None of the values below was calculated or measured; each is a machine-learned estimate of what the named method would yield. Some random noise has been added.

ML-estimated HSE06 puts the pair binding energy (neutral charge states, negative if unbound) for the nearest-neighbour pair of Cl substituting for O and interstitial Ni in Al2O3 (C2/m) at -1.1 eV.
The binding energy (cost of moving the two defects far apart, all species neutral) for one O atom in an interstitial position in the first coordination shell of an interstitial Sc atom in InP (F-43m), according to ML-estimated HSE06, is about 1.8 eV.
[ML-estimated HSE06] The defect-pair binding energy for substitutional N on the O site directly beside vanadium on the Ti sublattice in rutile TiO2 (remark: all defects neutral) is 2.5 eV.
The table lists the ML-estimated HSE06 pair binding energy for an extra Pd atom between lattice sites as a nearest neighbour of Au at a site normally held by W in WSe2 (P63/mmc) (remark: all defects neutral) as about 1.8 eV.
For the Zr_Zn substitutional defect in the first coordination shell of substitutional Bi on the S site in zinc-blende ZnS (remark: all defects neutral), ML-estimated HSE06 gives the pairwise binding energy as 3.2 eV.
